# Machine-learning estimates

The (001) surface of NaBCl4 (I-42m) (from the bulk band edges) was studied in ML-hybrid DFT (HSE06), where its VBM depth below vacuum equals 8.70 eV.